Surrogate-model predictions

crystal	space group	case	functional	remark	result
monoclinic HfO2	-	substitutional Te on the O site complexed with substitutional Si on the Hf site (Te_O–Si_Hf)	ML-HSE	-	binding energy (positive if they attract) (Si_Hf(0) + Te_O(+8) → Si_Hf–Te_O(+8)) 2.84 eV
quartz-type GeO2	-	substitutional Sn on the Ge site complexed with an O-on-Ge antisite defect (Sn_Ge–O_Ge)	estimated HSE	-	binding energy (positive if they attract) (between neutral defects) 0.52 eV
MgO	Fm-3m	F on O's site next to Te on O's site	surrogate HSE	shallow levels aren't counted	transition level above valence band (+1/-1) 6.46 eV
O2 Ti1	I41/amd	migration of the Cu_Ti–V_Ti pair, anatase, net charge -6	ML-predicted r²SCAN	-	migration barrier 2.02 eV
sinoite (Si2N2O)	-	substitutional Te on the N site complexed with substitutional Cl on the O site (Te_N–Cl_O)	estimated HSE	shallow levels aren't counted	transition level above valence band (+2/0) 3.72 eV
Ga2 O3	C2/m	migration of the In interstitial, β-phase, singly positive	ML-HSE	-	migration barrier 0.93 eV
bixbyite In2O3	-	vacancy on the In sublattice complexed with substitutional Fe on the In site (V_In–Fe_In)	surrogate HSE	shallow levels aren't counted	transition level above valence band (+2/+1) 0.47 eV
zinc-blende InP	F-43m	Sc on In's site next to Zn on In's site	ML-estimated HSE	-	binding energy (positive if they attract) (Sc_In(0) + Zn_In(-1) → Sc_In–Zn_In(-1)) -0.01 eV
alpha-quartz SiO2	P3221	As on O's site next to interstitial F	ML-HSE	-	binding energy (positive if they attract) (As_O(0) + F_i(-1) → As_O–F_i(-1)) 0.89 eV
Al2 O3	C2/m	migration of the Mn interstitial, θ-phase, singly positive	ML-predicted r²SCAN	-	migration barrier 0.43 eV
C	Fd-3m	vanadium in an interstitial position complexed with a substitutional Al dopant	estimated HSE	-	binding energy (positive if they attract) (between neutral defects) 4.9 eV
wurtzite GaN	P63mc	Cr in an interstitial position complexed with substitutional Se on the N site (Cr_i–Se_N)	surrogate HSE	shallow levels aren't counted	transition level above valence band (+4/+3) 0.14 eV
zincblende SiGe	-	Co in an interstitial position complexed with substitutional Sr on the Ge site (Co_i–Sr_Ge), ordered alloy	estimated HSE	-	binding energy (positive if they attract) (Sr_Ge(-2) + Co_i(+1) → Sr_Ge–Co_i(-1)) 1.05 eV
HfZrO4	Pc	Ca on Zr's site next to Ca on Zr's site, an ordered alloy	surrogate HSE	-	binding energy (positive if they attract) (Ca_Zr(0) + Ca_Zr(0) + h⁺ → Ca_Zr–Ca_Zr(+1)) 0.86 eV
CuAu-I ordered InGaAs2	P-4m2	C on As's site next to C on As's site, an ordered alloy	ML-predicted HSE	-	binding energy (positive if they attract) (C_As(-1) + C_As(-1) → C_As–C_As(-2)) -0.48 eV
h-BN	P63/mmc	As on B's site next to Sc on B's site	surrogate HSE	shallow levels aren't counted	transition level above valence band (0/-1) 4.7 eV